Estimates for ideal, clean interfaces

Task: estimate the ML-r2SCAN+rVV10 result for a Th(100)/SrCaSn(100) junction (remark: this method failed a lab check: work of separation).
Answer: interface separation energy 1 J/m²